Estimates from a network trained on simulations (not calculations)

[ML-DFT-HSE06] Ca3MoO7 (P21): estimated band gap = 3.19 eV
[ML-DFT-r2SCAN] amorphous Si46Sc38La10Mg6 oxynitride with 17% N (remark: a learned potential made the glass): energy of formation per atom = -2.96 eV atom⁻¹
[ML-HSE06 + SOC] junction between In0.1875Al0.4375Ga0.375As0.8125P0.1875 and indium phosphide, pseudomorphic on AlAs0.4375P0.5625(001) (remark: this method failed a lab check): conduction band lineup (second layer measured from the first layer) = -0.41 eV
[ML-r²SCAN with HSE06's shift] amorphous Sb33In18S49 (remark: a learned potential made the glass; this method failed a lab check): estimated Tauc-plot optical bandgap = 0.74 eV
[ML-DFT-r2SCAN] Zr6Rh5Zn(001) surface (Immm, #71): surface energy per unit area = 1.62 J/m²
[ML-r²SCAN+rVV10] Li4BeAl6SiO8N4 (Pmn21, #31): average electron effective mass = 0.50 m_e
[ML-r²SCAN+rVV10 on a learned potential's paths] ordered Mg0.5Cd0.5Se (Pmc21, #26), migration of the magnesium vacancy, ion charge: 2, path: the easiest: migration barrier Em = 0.82 eV
[an ML model of the study of a defect (r²SCAN, against HSE06's band edges)] Cu3In2GaSe6 (C2, #5), palladium atom occupying a copper lattice site (Pd_Cu) (remark: further charges may be stable): defect formation energy at mid-gap under the most favorable growth conditions = 1.02 eV
[ML-r²SCAN+rVV10 with HSE06 band edges] Fm-3m aluminum(111)/Pmn21 copper zinc silicon sulfide (010) (remark: this method failed a lab check): Schottky barrier Φn = 1.17 eV
[ML-DFT-r2SCAN] Y9Nb6Al2CoSi10 (C2/m, #12): bulk modulus B0 = 111 GPa
[ML-DFT-HSE06] Ca3Y2Si3O12 (Ia-3d, #230), calcium-on-silicon antisite (Ca_Si) (remark: further charges may be stable): (0/−1) charge transition level above the VBM = 1.35 eV
[an ML model of a dielectric-dependent hybrid + SOC] junction between BaTi0.5Sn0.5O3 and Ba0.5Sr0.5Zr0.75Sn0.25O3, pseudomorphic on GdScO3(001) (remark: this method failed a lab check): conduction band lineup (second layer measured from the first layer) = 0.89 eV
[ML-HSE06 + SOC] In0.625Ga0.375As/In0.25Al0.75As on In0.75Al0.25As(110) (remark: this method failed a lab check): conduction band lineup (second layer measured from the first layer) = 0.79 eV
[ML-r²SCAN+rVV10] Sr4MnP4 (P42/nmc), (101) surface: work function Φ = 2.94 eV
[ML-DFT-HSE06] CaMgO2 (P4/mmm, #123): estimated band gap = 5.01 eV
[ML-r²SCAN with HSE06 band edges] HfMo2 on β-Ga2O3(010) (remark: this method failed a lab check): Schottky barrier Φn = 0.26 eV
[ML-r²SCAN+rVV10] lithium(110)/lanthanum indate (100) (orthorhombic perovskite structure) (remark: this method failed a lab check): work of interfacial separation per unit area = 2.10 J/m²
[ML-r²SCAN+rVV10] a-Zr0.45Ti0.37Ta0.18O2.09 (remark: a learned potential made the glass): elastic modulus (E) = 123 GPa
[ML-DFT-HSE06] AlSb(11-20) surface (P63mc, #186), from the bulk band edges: valence band maximum below the vacuum level = 5.08 eV
[ML-r²SCAN with HSE06's shift] a-Se0.84Al0.12Sb0.04 (remark: a learned potential made the glass; this method failed a lab check): estimated Tauc-plot optical bandgap = 1.36 eV
[ML-DFT-r2SCAN] K2Si2H7 (R3, #146): shear modulus G = 6.8 GPa
[ML-DFT-r2SCAN] HfRu3Bi2 (P4/mmm): plasma energy ħω_p = 3.40 eV
[ML-DFT-r2SCAN] RbNp2F8 (C2/m, #12): formation energy = -3.92 eV atom⁻¹
[ML-DFT-r2SCAN] GaHgO3(11-23) surface (R-3c, #167): surface energy per unit area = 0.66 J/m²
[ML-r²SCAN with HSE06's shift] amorphous Y90Se10 oxide (remark: a learned potential made the glass; this method failed a lab check): estimated Tauc-plot optical bandgap = 4.67 eV
[ML-r²SCAN+rVV10] NiAs7Pd13Se11 (Pmn21, #31), neutral vacant palladium site (Va_Pd), palladium chemical potential at its upper limit: ΔEf = 0.92 eV
[ML-DFT-r2SCAN] amorphous SiO2/HfO2 interface modified by an oxide layer of 50 at.% C and 50 at.% W on a cation basis (remark: a learned potential made the glass; this method failed a lab check; the HfO2 is largely crystalline): threshold-voltage change (ΔVTH) = -0.342 V
[ML-DFT-r2SCAN] Rh3Ge4As3(332) surface (Im-3m, #229): surface energy per unit area = 1.09 J/m²
[ML-DFT-r2SCAN] K5TeSe2 (I4/m, #87) (remark: without LO-TO splitting): highest phonon wavenumber at q = 0 (without LO–TO splitting) = 188 cm-1
[ML-r²SCAN+rVV10] a-Se-Sn (40 at.% Sn, balance Se) (remark: a learned potential made the glass): elastic modulus (E) = 24.3 GPa
[ML-r²SCAN+rVV10] Cs4Hf3Se14 (C2/c, #15): average electron effective mass = 1.19 m_e
[ML-r²SCAN+rVV10] film of Fm-3m cobalt(111) on P63/mmc AlTi4N3(0001) (remark: this method failed a lab check): interface separation energy = 5.27 J/m²